These notes report only estimates from a machine-learned model of what the named methods would give, not calculations or measurements. Some random noise has been added.

Method: ML-predicted HSE06; property: binding energy (energy released when two neutral defects form a neutral pair); structure: the first-neighbour pair formed by La occupying one Al site and Sb substituting for Al in θ-Al2O3; value: 0.7 eV.
Method: ML-predicted r2SCAN; property: dopant segregation energy; structure: the Hf5Ge3 (Mn5Si3 type)/Si(111) heterointerface hosting substitutional Be (remark: an idealized interface); value: -1.8 eV.
According to ML-predicted r2SCAN, the solute segregation energy (energy with the dopant at its preferred interface site less that with it in the semiconductor) for an interface between amorphous Ti0.8B0.2O1.63N0.18 and SiGe(001) containing the Sb-on-Si substitution (remark: an idealized interface; a learned potential made the glass) equals -0.28 eV.
The ML-predicted HSE06 number for the total association energy (energy released when the vacancy and all dopants come together, all species neutral) of the vacancy-dopant cluster Be3BiV in Si is 7.0 eV.
Going by ML-predicted r2SCAN+rVV10, the work of adhesion (energy per area to part the interface into relaxed surfaces, leaving the impurity where the energy is lower) for an interface holding H at 0.44 monolayer coverage between Na(110) and OsB2(110) (ruthenium diboride structure) (remark: this method has passed no lab check, and failed one on pairs that react) should be 1.7 J/m2.
With ML-predicted r2SCAN, the dopant segregation energy for substitutional P located at the Si(001)/amorphous Hf0.5Zr0.5O1.45N0.36 boundary (remark: an idealized interface; a learned potential made the glass) is about -0.8 eV.
Based on ML-predicted HSE06, the pair dissociation energy (energy needed to split the neutral pair into isolated neutral defects) for a pair of adjacent defects in Ge comprising a substitutional Mo atom and substitutional In on the Ge site is estimated at -0.1 eV.
For the neutral binding energy (referenced to the two isolated neutral defects, positive if pairing is favoured) of a complex of an extra Ag atom between lattice sites and Ru on the B sublattice at nearest-neighbour separation in cubic BN, ML-predicted HSE06 yields about 2.08 eV.
Result for the amorphous ZrO1.71N0.19/SiGe3(001) heterointerface hosting one Al atom in place of a host Si atom (remark: an idealized interface; a learned potential made the glass), ML-predicted r2SCAN level, interfacial segregation energy (energy at the preferred interface site, taking the semiconductor interior as zero): -0.8 eV.
In ML-predicted HSE06, the neutral-pair binding energy associated with the 1NN complex of an interstitial Fe atom with the Hf_i defect in Si is 1.37 eV.
